Output of a DFT surrogate for known or invented materials (not simulated directly)

Sr₂Ag₂O₃ (No. 73) | ML-DFT (r2SCAN) | ionic permittivity: 6.7